ML-hybrid DFT (HSE06) predicts that the (130) surface of Ca2ZnHfS5 in Cmc21 (from the bulk band edges) has a valence band maximum below the vacuum level of 6.11 eV. ML-hybrid DFT (HSE06) predicts that the (001) surface of Sr8Ca7AuO16 in P-1 (from the bulk band edges) has a valence band maximum below the vacuum level of 3.79 eV. ML-DFT (r2SCAN) gives the (001) surface of SrAg2GeS4 in I222 (from the bulk band edges) a valence band maximum below the vacuum level of 4.82 eV. ML-hybrid DFT (HSE06) predicts that the (010) surface of Rh2V4O9 in P2/c (from the bulk band edges) has a valence band maximum below the vacuum level of 5.86 eV. ML-r²SCAN+rVV10 gives the (112) surface of VSbO4 (vanadium antimonate) in I41/amd (from the bulk band edges) a valence band maximum below the vacuum level of 6.49 eV. ML-hybrid DFT (HSE06) predicts that the (121) surface of BaGa2As2 in P21/c (from the bulk band edges) has a valence band maximum below the vacuum level of 4.17 eV. ML-DFT (r2SCAN) predicts that the (105) surface of melilite-type Sr2MgGe2O7 (from the bulk band edges) has a valence band maximum below the vacuum level of 6.82 eV. ML-DFT (r2SCAN) predicts that the (121) surface of CuZrF6 (copper(II) hexafluorozirconate) in P-1 (from the bulk band edges) has a valence band maximum below the vacuum level of 7.82 eV. ML-hybrid DFT (HSE06) predicts that the (0001) surface of CsHgScF6 in P312 (from the bulk band edges) has a valence band maximum below the vacuum level of 7.60 eV. ML-DFT (r2SCAN) predicts that the (010) surface of PtF4 in Fdd2 (from the bulk band edges) has a valence band maximum below the vacuum level of 9.85 eV. ML-r²SCAN+U gives the (100) surface of NbF3 (niobium trifluoride) in C2/c (from the bulk band edges) a valence band maximum below the vacuum level of 5.43 eV. ML-hybrid DFT (HSE06) gives the (112) surface of Ba8Ge3Ta4O24 in I4/mmm (from the bulk band edges) a valence band maximum below the vacuum level of 5.66 eV. ML-hybrid DFT (HSE06) predicts that the (100) surface of MgGa6Hg6Te6O4 in I-42m (from the bulk band edges) has a valence band maximum below the vacuum level of 4.80 eV. ML-hybrid DFT (HSE06) predicts that the (110) surface of In2SnSe in I-42d (from the bulk band edges) has a valence band maximum below the vacuum level of 4.85 eV. ML-DFT (r2SCAN) predicts that the (112) surface of NbAcO4 in I41/amd (from the bulk band edges) has a valence band maximum below the vacuum level of 7.15 eV. ML-DFT (r2SCAN) gives the (100) surface of gamma-trilithium phosphate (from the bulk band edges) a valence band maximum below the vacuum level of 6.37 eV. ML-hybrid DFT (HSE06) gives the (10-1) surface of Ni2VSbO6 in P21/c (from the bulk band edges) a valence band maximum below the vacuum level of 6.62 eV. ML-hybrid DFT (HSE06) gives the (101) surface of K3Zn2Cl7 in I4/mmm (from the bulk band edges) a valence band maximum below the vacuum level of 7.24 eV. ML-hybrid DFT (HSE06) gives the (012) surface of MgPtMoO6 in Pna21 (from the bulk band edges) a valence band maximum below the vacuum level of 8.11 eV. ML-DFT (r2SCAN) predicts that the (100) surface of RbLi(NH2)2 in Pnma (from the bulk band edges) has a valence band maximum below the vacuum level of 3.65 eV. ML-hybrid DFT (HSE06) gives the (001) surface of La2GeO4Se in Pbcm (from the bulk band edges) a valence band maximum below the vacuum level of 4.82 eV. ML-r²SCAN+rVV10 predicts that the (110) surface of Ba3SbN in C2/m (from the bulk band edges) has a valence band maximum below the vacuum level of 2.74 eV. ML-r²SCAN+rVV10 gives the (010) surface of In2S2Se in Cc (from the bulk band edges) a valence band maximum below the vacuum level of 6.09 eV. ML-r²SCAN+rVV10 gives the (310) surface of Ba3Tb2HgTe4Se2 in P422 (from the bulk band edges) (remark: 4f levels left out) a valence band maximum below the vacuum level of 4.20 eV.